Calculated results with some random noise added

When the Mg-on-Hf substitution with Ba substituting for Hf as its nearest neighbour in monoclinic HfO2 is calculated with approximate HSE06 (remark: the host may rearrange around Ba_Hf–Mg_Hf(-2); the host may rearrange around Ba_Hf(0)), the complex binding energy for total charge -2 is 2.24 eV.